Estimates, from a fitted model

Table. ML-estimated formation energy [eV per atom].
V3Tl7Ba7O25: -2.15
CsH7Se4: -0.30
AuSBr: -0.11
Ti3La: 0.02
Ca2Br2O: -2.77
Cs4Cu6Ni2Te3O16: -1.24
Sb2MnAl: -0.22
Li3FeF6: -2.95
Tl6Ni16Si7: -0.29
Cs3Hf3C3N7: -0.95
La2V2O2: -1.97
Te2WO7: -1.53
tetragonal F4IK (I4/mcm): -1.99
niobyl arsenate (NbAsO5): -2.15
C4K3O5: -1.34
Sn4Re2O: -0.31
CaB4: -0.44
RbDySe2: -1.97
selenium(II) chloride (SeCl2): -0.34
Li3BAs2: -0.46
IrTiS4: -0.95
Sr3In2B8As4O28: -2.41
ZrRh2: -0.68
AgH2N: 0.08